These calculated values have been blurred a little, so none is exact

m-HfO2, nearest-neighbor pair of Sn substituting for Hf and a C_O substitution / approximate HSE06 (remark: the host may rearrange around C_O–Sn_Hf(+6); C_O–Sn_Hf(+6) may not be converged; the host may rearrange around C_O(+6); C_O(+6) may not be converged) / binding energy (positive if they attract) (C_O(+6) + Sn_Hf(0) → C_O–Sn_Hf(+6)) -0.28 eV
Al2O3 [R-3c], yttrium hopping via vacancies, corundum, on Al's site, paired with a vacancy of Al, charge -3 / approximate r2SCAN / kinetic barrier to long-range diffusion (in all three dimensions) 2.89 eV